Surrogate-model predictions for known or invented materials (not calculations)

When Ca₃Au on GaAs(110) is calculated with ML-r2SCAN, the interface energy is -1.36 J m⁻². When Y₂In on ZnO(0001̄) is calculated with ML-r2SCAN, the interface energy is -6.71 J m⁻². We ran ML-r2SCAN on V3Pd on GaN(0001) and found that its interface energy is 0.70 J m⁻². When V on Cd₂SeTe(001) is calculated with ML-r2SCAN, the interface energy is 0.29 J m⁻².